Machine-learning estimates, not calculations

With surrogate r2SCAN+rVV10, we obtain for calcium selenide (100)/magnesium phosphide (100) an interfacial work of separation of 0.6 J m-2.

With surrogate r2SCAN+rVV10, we obtain for tetragonal hafnium oxide (001)/sodium bifluoride (01-12) an interfacial work of separation of 0.72 J m-2.

Calculations on Ru2Si(100)/lead(111) with surrogate r2SCAN+rVV10 yield an interfacial work of separation of 2.68 J m-2.

Calculations on NaRhO2(0001)/La4Ti3O12(01-12) with surrogate r2SCAN+rVV10 yield an interfacial work of separation of 1.15 J m-2.

Calculations on the sodium(110)/Al-terminated Nb2AlC(0001) interface with surrogate r2SCAN+rVV10 (remark: this method has passed no lab check, and failed one on pairs that react) yield an interfacial work of separation of 1.15 J m-2.

With surrogate r2SCAN+rVV10, we obtain for SrSn(010)/AuZn(110) an interfacial work of separation of 1.39 J m-2.

With surrogate r2SCAN+rVV10, we obtain for Ti3AlC(100)/Sr2ZnN2(001) (remark: this method failed a lab check: work of separation) an interfacial work of separation of 1.8 J m-2.

With surrogate r2SCAN+rVV10, we obtain for nickel monoboride (110)/cuprous oxide (110) (remark: this method failed a lab check: work of separation) an interfacial work of separation of 2.29 J m-2.

Calculations on F-43m TaRuSb(100) on I-42d MgSiAs2(001) with surrogate r2SCAN+rVV10 yield an interfacial work of separation of 2.25 J m-2.

With surrogate r2SCAN+rVV10, we obtain for P4/mmm NbIr(101) on F-43m InP(110) (remark: this method failed a lab check: work of separation) an interfacial work of separation of 2.43 J m-2.

With surrogate r2SCAN+rVV10, we obtain for Pnma Cr3C(010) on P63mc PbI2(0001) (remark: this method failed a lab check: work of separation) an interfacial work of separation of 1.11 J m-2.

With surrogate r2SCAN+rVV10, we obtain for sodium(110)/indium monoselenide (0001) (P-6m2) (remark: this method failed a lab check: work of separation) an interfacial work of separation of 0.64 J m-2.

With surrogate r2SCAN+rVV10, we obtain for CoPt(001)/Cu3Sn(100) an interfacial work of separation of 3.46 J m-2.

Calculations on titanium disilicide (111) (Fddd)/indium(I) bromide (010) with surrogate r2SCAN+rVV10 (remark: this method failed a lab check: work of separation) yield an interfacial work of separation of 0.54 J m-2.

With surrogate r2SCAN+rVV10, we obtain for the tantalum(110)/calcium molybdate (001) interface (remark: this method failed a lab check: a work of adhesion's change between two substrates) an interfacial work of separation of 2.26 J m-2.

With surrogate r2SCAN+rVV10, we obtain for perovskite calcium stannate (100)/strontium metaniobate (010) an interfacial work of separation of 2.13 J m-2.